Surrogate-model predictions

Formula & Method & Remark & W_sep [J m⁻²] \\
\hline
Pb(001) bonded to B-terminated W2B(001) & ML-r²SCAN+rVV10 & this method has passed no lab check, and failed one on pairs that react & 1.43 \\
cubic Na2Se(110)/cubic Ca3BiN(110) junction & ML-r²SCAN+rVV10 & - & 0.7 \\
rhombohedral Ti8C5(01-12)/tetragonal AgGaSe2(101) junction & ML-r²SCAN+rVV10 & this method failed a lab check: work of separation & 2.09 \\
trigonal Ge2Sb2Te5(0001)/hexagonal CdS(0001)B junction & ML-r²SCAN+rVV10 & - & 0.4 \\
hexagonal TaB2(0001)/tetragonal Ba2PbO4(112) junction & ML-r²SCAN+rVV10 & this method failed a lab check: work of separation & 3.32 \\
P63/mmc Ti(10-10) on R-3m Bi2Te2Se(0001) & ML-r²SCAN+rVV10 & this method failed a lab check: work of separation & 2.41 \\
tetragonal Zr2Ni(211)/bcc Nb(100) junction & ML-r²SCAN+rVV10 & - & 3.81 \\
cubic TaIr3(100)/hexagonal AlB2(10-12) junction & ML-r²SCAN+rVV10 & - & 5.13 \\
orthorhombic ScAlN2(100) [wurtzite (11-20)]/hexagonal perovskite Ba5Nb4O15(0001) junction & ML-r²SCAN+rVV10 & - & 1.15 \\
CuAu(101) bonded to Bi2O3(−101) & ML-r²SCAN+rVV10 & this method failed a lab check: a work of adhesion's change between two substrates & 0.86 \\
tetragonal HfO2(001)/tetragonal LiOH(001) junction & ML-r²SCAN+rVV10 & - & 0.68 \\
tetragonal Mo5Si3(101)/hexagonal Tc(0001) junction & ML-r²SCAN+rVV10 & - & 5.06 \\
cubic LaCd(110)/cubic LiZn(111) junction & ML-r²SCAN+rVV10 & - & 1.37 \\
CsCl-type ThTe(110)/cubic Li2Te(111) junction & ML-r²SCAN+rVV10 & this method failed a lab check: work of separation & 0.7 \\
hexagonal Nd(0001)/tetragonal Sr4As2O(001) junction & ML-r²SCAN+rVV10 & this method failed a lab check: work of separation & 0.84 \\
P6/mmm SrPd5(0001) on F-43m NdPdBi(110) & ML-r²SCAN+rVV10 & this method failed a lab check: work of separation & 2.94 \\